Estimates for ideal, clean interfaces

1. monoclinic TaAs₂(101̄)/cubic InSb(110): estimated r²SCAN+rVV10 (remark: this method failed a lab check: work of separation) work of separation 0.64 J/m²
2. hexagonal C(0001)/cubic CdSe(110): estimated r²SCAN+rVV10 (remark: this method failed a lab check: work of separation) work of separation 0.25 J/m²
3. B20 PdGa(110)/rhombohedral BaTiF₆(101̄0): estimated r²SCAN+rVV10 (remark: this method failed a lab check: work of separation) work of separation 0.3 J/m²
4. tetragonal CuAl₂(110)/cubic ZrRh₃(111): estimated r²SCAN+rVV10 work of separation 4.48 J/m²
5. antiperovskite Ti₃InN(110)/delafossite PtCoO₂(011̄2): estimated r²SCAN+rVV10 work of separation 4.33 J/m²
6. fcc Ac(111)/orthorhombic Ir₂Si(001): estimated r²SCAN+rVV10 work of separation 3.57 J/m²
7. cubic RuAl(100)/tetragonal Nb₅Te₄(110): estimated r²SCAN+rVV10 work of separation 3.06 J/m²
8. Pca21 HfO2(210) on Pna21 CdP2(110): estimated r²SCAN+rVV10 work of separation 1.03 J/m²
9. tetragonal CuAu(110)/bcc Cr(100): estimated r²SCAN+rVV10 work of separation 2.99 J/m²
10. P63/mmc Cd(10-10) on Fm-3m LaSe(100): estimated r²SCAN+rVV10 work of separation 1.05 J/m²
11. tetragonal NbAs(001)/CsCl-type YbPd(110): estimated r²SCAN+rVV10 work of separation 2.71 J/m²
12. tetragonal CuAl₂(110)/C15 NdMg₂(110): estimated r²SCAN+rVV10 work of separation 2.29 J/m²
13. Cmcm VB(010) on F-43m YNiBi(100): estimated r²SCAN+rVV10 (remark: this method failed a lab check: work of separation) work of separation 2.86 J/m²
14. hexagonal Zr₅Al₃C(0001)/delafossite PtCoO₂(0001): estimated r²SCAN+rVV10 work of separation 6.45 J/m²
15. bcc Na(111)/δ-Ni₂Si(001): estimated r²SCAN+rVV10 work of separation 1.73 J/m²
16. CsCl-type ThTe(110)/tetragonal AgInSe₂(101): estimated r²SCAN+rVV10 (remark: this method failed a lab check: work of separation) work of separation 1.42 J/m²
17. rhombohedral Pt₂Te₃(0001)/fluorite-type PtIn₂(111): estimated r²SCAN+rVV10 work of separation 0.68 J/m²
18. cubic LaPb₃(111)/tetragonal Ba₂PbO₄(112): estimated r²SCAN+rVV10 (remark: this method failed a lab check: work of separation) work of separation 1.94 J/m²
19. tetragonal CuInSe₂(110)/rhombohedral KDyS₂(101̄4): estimated r²SCAN+rVV10 work of separation 0.53 J/m²
20. monoclinic NbTe₂(201̄)/orthorhombic TiSi(110): estimated r²SCAN+rVV10 work of separation 0.94 J/m²
21. PbFCl-type LaSF(001)/tetragonal AlInP₂(001) [zincblende (100)]: estimated r²SCAN+rVV10 work of separation 0.93 J/m²
22. orthorhombic NbB(010)/tetragonal Ni₂B(101): estimated r²SCAN+rVV10 work of separation 5.27 J/m²
23. P63/mmc Zr2N2S(0001) on Fm-3m Li2S(111): estimated r²SCAN+rVV10 work of separation 0.36 J/m²
24. tetragonal PdHg(101)/orthorhombic AuSn₄(110): estimated r²SCAN+rVV10 work of separation 1.52 J/m²